Machine-learning estimates, not calculations

compound	system	method	association energy ((Nb_Hf–Cu_i)[+1] from Nb_Hf[0] + Cu_i[+1], > 0 is attractive) [eV]
monoclinic HfO2	Cu_i–Nb_Hf center	estimated HSE06 hybrid DFT	0.32